Machine-learning estimates, not calculations

compound & space group & system & theory & remark & (0/+) thermodynamic transition level above the valence band edge [eV] \\
\hline
monoclinic HfO$_2$ & No. 14 & sodium-indium pair (Na$_{\mathrm{Hf}}$–In$_{\mathrm{Hf}}$) & surrogate HSE06 & shallow levels aren't counted & 0.49 \\